Neural-network predictions for real and hypothetical materials (not calculations)

Formula, Space group, Case, Method, Remark, (+1/0) thermodynamic transition level above the valence band edge [eV]
HgCd₂SeS₂, #119, interstitial hydrogen atom, ML-DD-RSH-CAM, further charges may be stable, 1.60